Q: What does ML-r2SCAN+rVV10 give for Cs$_2$Ti$_2$PuTe$_6$ [C2/m, no. 12]?
A: The heat of formation with spin-orbit effects included is -1.1 eV atom⁻¹.

Q: What does ML-r2SCAN give for Sc$_4$VIn$_3$ [I4/mcm, no. 140]?
A: The density of states at the Fermi level is 0.40 per eV per atom.

Q: What does ML-r2SCAN give for LaCoAl [Imma, no. 74]?
A: The total magnetic moment per atom is 0.00 μB/atom.

Task: estimate the ML-r2SCAN result for the (010) surface of Ba8Nb7O24 [C2/m].
Answer: directionally averaged tensile surface stress 0.3 N/m

Task: estimate the ML-r2SCAN result for Hf$_2$NbInB [P4/mmm, no. 123].
Answer: solar-weighted absorptance of an optically thick sample 51 %

Q: What does ML-r2SCAN+U give for KCu$_7$W$_8$O$_{32}$ [C2, no. 5]?
A: The electron effective mass m$_n$* (density of states) is 8 m0.

Q: What does ML-r2SCAN+U give for Zn$_3$Ir$_4$O$_6$F$_6$ [R3, no. 146]?
A: The phonon free energy at 1000 K is -241 meV per atom.

Task: estimate the ML-r2SCAN result for Bi12TiO20 [I23].
Answer: longitudinal piezoelectric d constant maximised over direction 24 pC/N

Q: What does ML-r2SCAN+rVV10 give for Rb$_2$Cs$_2$SeS [P4mm, no. 99]?
A: The electron effective mass in the ab plane is 0.3 m0.

Q: What does ML-r2SCAN give for RbNa$_2$PO$_4$ [Pna2$_1$, no. 33]?
A: The volumetric mass density is 3.2 g/cm3.

Task: estimate the ML-r2SCAN result for LaTaScCd2 [I-4m2].
Answer: electronic density of states N(E$_F$) with SO coupling 0.8 per eV per atom

Task: estimate the ML-r2SCAN+U result for CaBa3V4O12 [P-4m2].
Answer: upper limit of the phonon spectrum 823 cm^-1